Calculated results with some random noise added

4H-SiC in P63mc, complex of the C_Si substitutional defect and substitutional Cl on the C site at nearest-neighbour separation / approximate HSE06 (remark: C_Si–Cl_C can rearrange into a lower defect) / transition level above valence band (+2/+1): 2.26 eV
monoclinic HfO2, C_O substitutional defect immediately neighbouring Sn on the Hf sublattice / approximate HSE06 (remark: some electrons of C_O–Sn_Hf(-4) may be the host's own) / pair binding energy at total charge -4: -1.53 eV